Estimated by a model fitted to DFT

3C-SiC, vacancy-mediated Fe_C (V_C partner), q = +1; ML-predicted r2SCAN; diffusion barrier: 5.65 eV
beta-Ga2O3 (C2/m), nearest-neighbour configuration of Li at an interstitial site and Fe at an interstitial site; estimated HSE06 (remark: shallow levels aren't counted); ε(+3/+2) referenced to the valence band edge: 1.77 eV
diamond cubic Si (Fd-3m), nearest-neighbor pair of a K_i interstitial and boron in place of one silicon atom; ML-HSE06; binding energy (positive if they attract) (Fermi level at mid-gap): 0.35 eV
monoclinic HfO2, substitutional phosphorus on the hafnium sublattice paired with silicon substituting for hafnium; ML-estimated HSE06; reaction energy gain for P_Hf(+1) + Si_Hf(+1) → P_Hf–Si_Hf(+2): 0.83 eV
zinc-blende GaAs, Na substituting for Ga adjacent to Si on the As sublattice; ML-predicted HSE06; binding energy (positive if they attract) (Na_Ga(-2) + Si_As(-1) → Na_Ga–Si_As(-3)): -1.07 eV
rutile SnO2, fluorine substituting for oxygen paired with interstitial lithium; ML-predicted HSE06; charge-conserving binding energy for F_O(+1) + Li_i(+1) → F_O–Li_i(+2): -0.34 eV
rutile GeO2 (P42/mnm), one Ca atom in place of a host Ge atom adjacent to the W_Ge substitutional defect; surrogate HSE06; neutral complex dissociation energy: 5.79 eV
hexagonal La2O3 (P-3m1), one Ga atom in place of a host La atom adjacent to a single Ga atom replacing La; ML-estimated HSE06 (remark: shallow levels aren't counted); transition level for 0/-2 relative to the VBM: 4.31 eV
Hf0.5Zr0.5O2 in hafnia's polar orthorhombic form, with Hf and Zr in alternate (001) planes, Se on O's site next to interstitial O; ML-estimated HSE06; reaction energy gain for Se_O(0) + O_i(0) → Se_O–O_i(0): 1.23 eV
ZrN (Fm-3m), vacancy-assisted Li on N sites (with V_N), rock-salt; ML-r2SCAN; diffusion barrier: 3.26 eV
β-Si3N4, lithium atom occupying a silicon site next to interstitial nitrogen; ML-estimated HSE06; reaction energy gain for Li_Si(-2) + N_i(0) → Li_Si–N_i(-2): 2.36 eV
BeO (P63mc), C migration by the vacancy mechanism, wurtzite, on O's site, paired with a vacancy of O, charge 0; estimated r2SCAN; hopping barrier for long-range diffusion: 3.08 eV